- monoclinic Sc4SnPSe2 (space group Cm): ML-r2SCAN c_V(298 K) 0.379 J g⁻¹ K⁻¹
- Ti3Hf2 (space group I4/mmm): ML-r2SCAN root-mean-square Fermi velocity 2.84 ×10⁵ m/s
- trigonal CaLa3Al8 (space group P3m1): ML-r2SCAN interband part of Im ε(ω) at a photon energy of 1 eV 45.5
- LuN(100) [Fm-3m]/Lu2O3(100) [Ia-3] stack: ML-r2SCAN+rVV10 with HSE06 band edges CBO (LuN relative to Lu2O3) -1.89 eV
- orthorhombic ZnCu12Ge2Ir (space group Amm2): ML-r2SCAN Young's modulus 137 GPa
- tetragonal MgZrRuCu (space group P4mm): ML-r2SCAN R at λ = 633 nm 53.8 %
- rhombohedral BaRaN2F14 (space group R-3), at 300 kelvin: ML-r2SCAN lattice thermal conductivity at a grain size of 100 nm 0.72 W/m·K
- monoclinic CsCuAg (space group P21/c): ML-r2SCAN density ρ 5.11 g/cm3
- tetragonal Ti12TaV3 (space group I4/mmm): ML-r2SCAN DOS at the Fermi level (SOC included) 1.10 per eV per atom
- orthorhombic Mn2Pd5Zn (space group Cmmm): ML-r2SCAN density ρ 10.0 g/cm3
- trigonal Rb11H2Br4F7 (space group P3m1): ML-r2SCAN+rVV10 shifted to the HSE06 gap α_direct at λ = 589 nm 0.0 per μm
- monoclinic manganese pyrophosphate (space group P21/c), at 300 kelvin: ML-r2SCAN+U percent 4-phonon contribution to τ⁻¹ of heat-carrying phonons 21.2
- tetragonal Li4OI2(001) surface (space group I4/mmm), from the bulk band edges: ML-r2SCAN electron affinity (EA) 1.39 eV
- rhombohedral LiYPo2 (space group R-3m): ML-r2SCAN+rVV10 shifted to the HSE06 gap refractive-index anisotropy at 589 nm 0.36
- trigonal Sr5Sn3TeO14 (space group P-31m), Sn-site vacancy (VSn): ML-r2SCAN with HSE06 band edges (remark: further charges may be stable) charge-state transition level (+/0) under the CBM 2.01 eV
- C6H12CoN8O8 (space group P-1): ML-r2SCAN+rVV10 predicted minimum vertical gap between the valence and conduction bands 1.57 eV
- hexagonal Ni3PtAu2Ga3 (space group P-62m): ML-r2SCAN density of states at the Fermi level 0.430 per eV per atom
- tetragonal Sr2AuSi4Ge3 (space group P-4m2): ML-r2SCAN ω_p,max 6.06 eV
- Zr2NbRu (space group Fm-3m): ML-r2SCAN magnetic energy difference ΔE = E_other − E_FM (lowest-energy other order) -4 meV per magnetic atom
- tetragonal LiCrSb4O8 (space group P-4b2): ML-r2SCAN + SOC CB spin splitting 0.0 meV
- rhombohedral Y3Ni2Ir7 (space group R-3m): ML-r2SCAN unscreened Drude ħω_p 3.11 eV
- orthorhombic KNa2RhS3 (space group Pmmn): ML-r2SCAN+rVV10 shifted to the HSE06 gap refractive-index anisotropy at 589 nm 1.15
- monoclinic Y3NiSi3 (space group C2/m): ML-r2SCAN spin polarization at the Fermi level 8 %
- orthorhombic GaTi2V2O8 (space group Imm2): ML-HSE06 predicted minimum vertical gap between the valence and conduction bands 1.39 eV